Estimates, from a fitted model

Columns: ML-estimated shear modulus G [GPa]; ML-estimated T_m [K]; ML-estimated characteristic Debye temperature [kelvins]; ML-estimated bulk modulus [GPa]
AlMnGa2: 55, 980, 384, 93
ZrZnSb2Ni2: 49.3, 1400, 310, 101
Si0.0025Al0.9975: 27.9, 920, 427, 77
Bi2TeCl2O11: 18.6, 750, 227, 40.1
HoAl6Sn6: 31.5, 880, 274, 62
Mn2.43Fe0.47Pb0.012Ca0.108Al1.98Si3O12: 97, 1700, 722, 178
La0.08Nd1.92Zr2O7: 86, 2500, 510, 165
Zr3SiO8: 70, 2200, 534, 221